A fitted model's guesses for known or invented materials (not simulated directly).

ML-r2SCAN, quasi-harmonic to first order run on Zn2Lu2O5 in R3m finished: r²SCAN orientation-averaged coefficient of linear thermal expansion at 300 K = 4.8 ×10⁻⁶ K⁻¹
ML-HSE run on Ag₃Zn₂NbO₆ in P3̄m1 finished: high-frequency dielectric constant = 5.26
ML-r2SCAN with HSE06 band edges run on F-terminated diamond(001)–Ni₂In interface (remark: this method failed a lab check) finished: n-type SBH = 1.23 eV
ML-DD-RSH-CAM run on boron disulfide in P2₁/c, substitutional P on the S site (P(S)) (remark: further charges may be stable) finished: (0/-1) defect level above the top of the valence band = 2.63 eV
ML-HSE run on BaSrAlNbO₆ in F4̄3m finished: predicted band gap = 4.54 eV
ML-r2SCAN+rVV10 run on TiAlNbOx glass (Ti:Al:Nb = 80:14:6) (remark: a learned potential made the glass) finished: mass density = 3.90 g/cm³
ML-r²SCAN run on RaY₂Si₂O₇F₂ in P1̄, (103̄) facet, from the bulk band edges finished: ionisation energy = 7.01 eV
ML-r²SCAN run on Ba4Si23 in Pm-3n, (221) surface finished: E_surf = 0.54 J m⁻²
ML-HSE run on Ba₂PrAlSe₅ in Cmc2₁ (remark: 4f levels left out) finished: predicted band gap = 2.25 eV
ML-r2SCAN+rVV10 run on HfScSiOx glass (Hf:Sc:Si = 89:6:5) (remark: a learned potential made the glass) finished: E_form = -3.70 eV atom⁻¹
ML-r2SCAN+rVV10 run on CaSi₂S₅ in I4̄2d, (101) facet, from the bulk band edges finished: ionisation energy = 6.56 eV
ML-r²SCAN run on Ca₃Mg₂Al in Cmme finished: shear elastic modulus = 18.5 GPa
ML-r2SCAN with hybrid band edges run on amorphous Nb₀.₉Zr₀.₁O₂.₄₅–GaP interface (remark: a learned potential made the glass; this method failed a lab check) finished: CBO (insulator − the semiconductor) = 0.13 eV
ML-r²SCAN run on tetragonal tungsten bronze Ba₃Nb₅O₁₅, neutral O vacancy (V(O)), O-rich growth conditions finished: energy of formation = 5.62 eV
ML-r²SCAN run on Ge₂TaO₆ in C2 finished: clamped-ion permittivity ε∞ computed with the r2SCAN functional = 3.72
ML-r²SCAN run on AgAl2F7 in P-1, F and Ag on each other's sites, charge: 0 finished: formation energy of a close antisite pair = 2.87 eV
ML-r2SCAN+rVV10 with HSE06 band edges run on fcc Co(110) on a KNdTe₂(0001) substrate (remark: this method failed a lab check; 4f levels left out) finished: n-type SBH = 1.52 eV
ML-HSE run on BaAg₂O₂ in I4₁/amd finished: predicted band gap = 3.09 eV
an ML model of a dielectric-dependent hybrid with spin–orbit coupling run on interface of LaScO₃ with CaZr₀.₇₅Ti₀.₂₅O₃ on a (001) PbSnO₃ substrate (remark: this method failed a lab check) finished: VBO (first layer − the second layer) = 0.26 eV
ML-r2SCAN+rVV10 run on Sr₂Cu in C2/m finished: shear elastic modulus = 9.8 GPa
ML-r2SCAN+rVV10 with HSE06 band edges run on InTe(100) on a MgAs₄(100) substrate (remark: this method failed a lab check) finished: n-type SBH = 0.88 eV
ML-r²SCAN run on Cs2TiN2 in Ibam finished: predicted band gap = 1.64 eV
ML-r²SCAN run on VPd₅Ir₂ in Pbam finished: formation energy per atom = -0.12 eV atom⁻¹
ML-r2SCAN+rVV10 with HSE06 band edges run on TaS₂(0001) on a NaCl(100) substrate (remark: this method failed a lab check) finished: n-type SBH = 4.99 eV
ML-r2SCAN+rVV10 run on Sn(100) on Ti-ended Ti3SiC2(0001) (312 MAX structure) (remark: this method failed a lab check) finished: interfacial cleavage energy = 3.36 J m⁻²
ML-r²SCAN run on AlHf₁₅N₁₆ in R3m finished: B0 = 274 GPa
ML-DD-RSH-CAM run on LiCr(CO₃)₂ in R3̄, C vacancy (V(C)) (remark: further charges may be stable) finished: (+1/0) defect level above the top of the valence band = 2.83 eV
ML-r²SCAN run on SrGa₂Sn₃ in Pmn2₁ finished: shear elastic modulus = 19.2 GPa
ML-r²SCAN run on Sr₆Ga₅In in I4/m finished: plasma energy = 2.82 eV
an ML model of a dielectric-dependent hybrid with spin–orbit coupling run on interface of Sr₀.₅Pb₀.₅Zr₀.₇₅Hf₀.₂₅O₃ with SrTiO₃ on a (001) SrHf₀.₂₅Ti₀.₇₅O₃ substrate (remark: this method failed a lab check) finished: VBO (first layer − the second layer) = 0.62 eV
ML-r²SCAN run on LaPtAl4 in Cmcm finished: B0 = 94 GPa
ML-r²SCAN run on K2PbZnO4 in P-4n2 finished: lattice contribution to the thermal conductivity at 300 K (directional average, single isotope per element, r2SCAN + BTE) = 1.86 W m-1 K-1